Machine-learned estimates follow: all values approximate what the named method would give, and none is a calculation or measurement. Some random noise has been added.

With ML-HSE06, the association energy (energy released on pairing, with all species neutral) for a pair of adjacent defects in germanium comprising Pt substituting for Ge and the Sb-on-Ge substitution is 1.44 eV.
The value we adopt for the ML-HSE06 complex binding energy (sum of the two neutral formation energies minus that of the neutral pair) of the nearest-neighbour pair of Sr at a site normally held by Si and substitutional P on the N site in β-Si3N4 is 2.13 eV.
The ML-HSE06 prediction for the binding energy (neutral pair relative to its separate neutral parts, positive if bound) of one Pt atom in place of a host In atom as a nearest neighbour of an extra Ni atom between lattice sites in InP (F-43m) is 0.90 eV.
The ML-HSE06 number for the interstitial trapping energy of Si containing an interstitial B atom attached to a monovacancy with three Sn substituted in its first shell (remark: all defects neutral) is about 5.33 eV.
Within ML-r2SCAN, the relaxed work of separation (cost per unit area of detaching the film, with the impurity on the more favourable face) for tetragonal zirconia-type HfO2(101) covered first with an amount of P equivalent to 0.56 ML and then with Nb(110) (remark: not checked against measurements) comes to about 0.6 J/m².
According to ML-r2SCAN, the work of separation (relaxed separated slabs minus the joined interface, per unit area, with the impurity on its preferred side) for the Au(111)/Mo-ended rhombohedral MoB2-type MoB2(0001) boundary decorated with 10.9 atoms of O per square nanometre (remark: not checked against measurements) equals about 0.04 J/m2.
